Machine-learning estimates, not calculations

ML-estimated r2SCAN gives interstitial Ge atoms with charge +1 in ZnTe (space group F-43m) (zinc-blende) a migration barrier of 0.62 eV.

surrogate r2SCAN predicts that the Ta interstitial in the +1 charge state in Al2O3 (space group C2/m) (θ-phase) has a rate-limiting migration barrier of 0.83 eV.

ML-estimated HSE06 predicts that Zr migration by the interstitial mechanism in AlAs (space group F-43m) (zinc-blende, charge +4) has a migration barrier of 2.2 eV.

ML-r2SCAN predicts that the +1 state of interstitial Lu atoms in hafnon, HfSiO4 has a rate-limiting migration barrier of 0.42 eV.

estimated r2SCAN gives Ge interstitial in charge state +2 in bulk 2H-WS2 a diffusion barrier of 1.27 eV.

ML-estimated r2SCAN predicts that migration of interstitial Pd in GaN (space group P63mc) (wurtzite, charge +1) has an energy barrier for diffusion (excluding formation) of 0.66 eV.

ML-r2SCAN gives the O interstitial [0] in MoS2 (bulk 2H) an energy barrier for diffusion (excluding formation) of 1.42 eV.

ML-estimated r2SCAN predicts that Nb interstitial carrying total charge 0 in diamond has an activation energy for migration of 2.92 eV.